RT ML-estimated Debye characteristic temperature of SrGaPd: 220 K
What's the ML-estimated Debye temperature of AgC2F6O6Se2? It's 225 K.